Surrogate-model predictions for possibly hypothetical materials.

crystal, symmetry, method, electron density of states mass [m_e]
ordered In0.5Ga0.5OF, F23, ML-r2SCAN, 0.30
Cs2HgSe2O6, R-3m, ML-r2SCAN, 0.76